Estimated by a model fitted to DFT

{"compound": "Fddd TiGe₂(111) on top of Fm3̄m RbBr(100)", "method": "ML-predicted r2SCAN+rVV10", "remark": "this method failed a lab check: work of separation", "W_sep [J/m2]": 0.26}
{"compound": "Re(0001) deposited on NiGe(210) (MnP type)", "method": "ML-predicted r2SCAN+rVV10", "remark": "this method has passed no lab check, and failed one on pairs that react", "W_sep [J/m2]": 3.21}
{"compound": "I4/mmm TiAl₃(112) on top of P6₃/m Nb₃Se₄(101̄0)", "method": "ML-predicted r2SCAN+rVV10", "W_sep [J/m2]": 1.62}
{"compound": "I4/mcm Ta₂Si(211) on top of Cmc2₁ Ge₂ON₂(100)", "method": "ML-predicted r2SCAN+rVV10", "remark": "this method failed a lab check: work of separation", "W_sep [J/m2]": 3.25}
{"compound": "Pm3̄m ThRh₃(110) on top of P31c Ge₃N₄(101̄0)", "method": "ML-predicted r2SCAN+rVV10", "remark": "this method failed a lab check: work of separation", "W_sep [J/m2]": 3.51}
{"compound": "TiN(001) on Ta-ended Ta2N(10−11) (ε-Fe2N structure)", "method": "ML-predicted r2SCAN+rVV10", "remark": "this method has passed no lab check, and failed one on pairs that react", "W_sep [J/m2]": 2.77}
{"compound": "P-6m2 TaN(10-11) on Pnma Cs2S(100)", "method": "ML-predicted r2SCAN+rVV10", "remark": "this method failed a lab check: work of separation", "W_sep [J/m2]": 0.46}
{"compound": "Pna21 CdP2(100) on Fm-3m MgS(100)", "method": "ML-predicted r2SCAN+rVV10", "W_sep [J/m2]": 0.53}
{"compound": "Pm3̄m Ti₃AlC(111) on top of C2/m CuAl(001)", "method": "ML-predicted r2SCAN+rVV10", "W_sep [J/m2]": 3.33}
{"compound": "I4/mcm Mo₂B(101) on top of P4₂/mnm TaO₂(100)", "method": "ML-predicted r2SCAN+rVV10", "W_sep [J/m2]": 2.45}
{"compound": "P4/mmm FePd(001) on F-43m CuI(100)", "method": "ML-predicted r2SCAN+rVV10", "remark": "this method failed a lab check: work of separation", "W_sep [J/m2]": 1.88}
{"compound": "Pt(111) deposited on PbO(001) (litharge type)", "method": "ML-predicted r2SCAN+rVV10", "remark": "this method failed a lab check: a work of adhesion's change between two substrates", "W_sep [J/m2]": 1.19}
{"compound": "Pm-3m HoMg(100) on Fm-3m SrO(100)", "method": "ML-predicted r2SCAN+rVV10", "remark": "this method failed a lab check: work of separation", "W_sep [J/m2]": 1.81}
{"compound": "I4₁md NbP(001) on top of Fm3̄m CoSi₂(111)", "method": "ML-predicted r2SCAN+rVV10", "W_sep [J/m2]": 4.29}
{"compound": "Fm3̄m Au(100) on top of P6₃22 Ni₃N(101̄1)", "method": "ML-predicted r2SCAN+rVV10", "W_sep [J/m2]": 3.45}
{"compound": "Fd3̄m LaRh₂(110) on top of R3̄m Bi(011̄2)", "method": "ML-predicted r2SCAN+rVV10", "W_sep [J/m2]": 2.28}
{"compound": "Pm3̄m YbIn(110) on top of P6/mmm SrPd₅(0001)", "method": "ML-predicted r2SCAN+rVV10", "W_sep [J/m2]": 3.56}
{"compound": "Fm3̄m Li₂Te(110) on top of I4/mmm Ca₄P₂O(001)", "method": "ML-predicted r2SCAN+rVV10", "W_sep [J/m2]": 0.72}
{"compound": "Sc(0001) on MoO2(−101) (tugarinovite structure)", "method": "ML-predicted r2SCAN+rVV10", "remark": "this method has passed no lab check, and failed one on pairs that react", "W_sep [J/m2]": 3.96}
{"compound": "Fm3̄m Pd(100) on top of I4/mcm Ta₂B(001)", "method": "ML-predicted r2SCAN+rVV10", "W_sep [J/m2]": 5.46}
{"compound": "I-42d AgAlS2(101) on Fm-3m NaCl(110)", "method": "ML-predicted r2SCAN+rVV10", "W_sep [J/m2]": 0.45}
{"compound": "I4/m Nb4N5(001) on Fm-3m Co(100)", "method": "ML-predicted r2SCAN+rVV10", "W_sep [J/m2]": 2.69}
{"compound": "Pm3̄m LaPd₃(100) on top of P6/mmm YbSi₂(101̄1)", "method": "ML-predicted r2SCAN+rVV10", "W_sep [J/m2]": 3.08}
{"compound": "Pna21 MgSiN2(010) on Pnma GdScO3(110)", "method": "ML-predicted r2SCAN+rVV10", "W_sep [J/m2]": 2.37}